These calculated values have been blurred a little, so none is exact.

The approximate r2SCAN meta-GGA value of the segregation energy (from the interior of Si) for Se in place of Ge or Si at the interface of Ge on Si(001) (0.84×10¹⁴ per cm²) is 0.1 eV.
Note on Al- or Ga-site Be at the AlAs-on-GaAs(001) interface (1.56×10¹⁴ per cm²): segregation energy (from the interior of AlAs) with approximate r2SCAN meta-GGA is -0.37 eV.
Our approximate HSE06 hybrid DFT estimate of the segregation energy (from the interior of Al0.25Ga0.75N) for S_N at the Al<sub>0.25</sub>Ga<sub>0.75</sub>N/GaN(0001) interface (2.85×10¹⁴ per cm²) is -0.14 eV.
In the approximate r2SCAN meta-GGA description of an interstitial copper atom at the interface of In<sub>0.25</sub>Ga<sub>0.75</sub>As grown on (001)-oriented GaAs (1.56×10¹⁴ per cm²), the segregation energy (from the interior of In0.25Ga0.75As) is about 0.12 eV.
Result for Pb substituting for Ge or Si at the interface between Si<sub>0.5</sub>Ge<sub>0.5</sub> and the Ge(001) substrate (0.78×10¹⁴ per cm²) (remark: the alloy is an ordered stand-in), approximate r2SCAN meta-GGA level, segregation energy (from the interior of Si0.5Ge0.5): 0.01 eV.
In the case of B replacing Al, Ga or In at the interface of In<sub>0.5</sub>Al<sub>0.5</sub>As grown on (001) In<sub>0.5</sub>Ga<sub>0.5</sub>As (1.44×10¹⁴ per cm²), the segregation energy (from the interior of In0.5Ga0.5As) from approximate HSE06 hybrid DFT is about -0.03 eV.
Based on approximate HSE06 hybrid DFT, the segregation energy (from the interior of Si) for carbon substituted for germanium or silicon at the interface of Si<sub>0.5</sub>Ge<sub>0.5</sub> grown on Si(110) (1.19×10¹⁴ per cm²) (remark: the alloy is an ordered stand-in) is estimated at about -0.14 eV.
The entry for C in place of Ge or Si at the interface of Ge on Si0.25Ge0.75(001) (1.59×10¹⁴ per cm²) (remark: the alloy is an ordered stand-in) records the approximate r2SCAN meta-GGA segregation energy (from the interior of Ge) as about -0.2 eV.
The approximate r2SCAN meta-GGA segregation energy (from the interior of Si) for the Ge/Si(001) heterostructure with an interfacial Ge or Si atom replaced by B (1.69×10¹⁴ per cm²) is about -0.27 eV.
For Al- or Ga-site Fe at the Al<sub>0.25</sub>Ga<sub>0.75</sub>N-on-GaN(0001) interface (2.85×10¹⁴ per cm²), the approximate HSE06 hybrid DFT segregation energy (from the interior of Al0.25Ga0.75N) is about 0.0 eV.
For gallium substituted for germanium or silicon at the interface of Si<sub>0.5</sub>Ge<sub>0.5</sub> grown on Si(111) (0.65×10¹⁴ per cm²) (remark: the alloy is an ordered stand-in), we find the approximate r2SCAN meta-GGA segregation energy (from the interior of Si) to be -0.14 eV.
Our approximate HSE06 hybrid DFT estimate of the segregation energy (from the interior of Si0.25Ge0.75) for the O interstitial at the interface between the Ge layer and the underlying Si<sub>0.25</sub>Ge<sub>0.75</sub>(001) (1.59×10¹⁴ per cm²) (remark: the alloy is an ordered stand-in) is about -0.03 eV.
As for Al- or Ga-site Ge at the AlAs-on-GaAs(001) interface (0.78×10¹⁴ per cm²), the segregation energy (from the interior of GaAs) with approximate r2SCAN meta-GGA comes out at 0.08 eV.
We report the approximate r2SCAN meta-GGA segregation energy (from the interior of Ge) for interfacial Cl_i in GaAs/Ge(001) (1.55×10¹⁴ per cm²) (remark: another sort of site lies lower) as about -0.15 eV.
With approximate r2SCAN meta-GGA, the segregation energy (from the interior of Si) for the Cl interstitial at the interface between the Si layer and the underlying Si<sub>0.75</sub>Ge<sub>0.25</sub>(001) (0.83×10¹⁴ per cm²) (remark: the alloy is an ordered stand-in) is -0.14 eV.
For reference, the approximate r2SCAN meta-GGA segregation energy (from the interior of Ge) for S substituting for Ge or Si at the interface between Si<sub>0.5</sub>Ge<sub>0.5</sub> and the Ge(001) substrate (1.55×10¹⁴ per cm²) (remark: the alloy is an ordered stand-in) is about -0.23 eV.
With exchange and correlation described by approximate r2SCAN meta-GGA, the segregation energy (from the interior of Si0.5Ge0.5) for Pb in place of Ge or Si at the interface of Si0.5Ge0.5 on Si(001) (1.69×10¹⁴ per cm²) (remark: the alloy is an ordered stand-in) is about -0.1 eV.
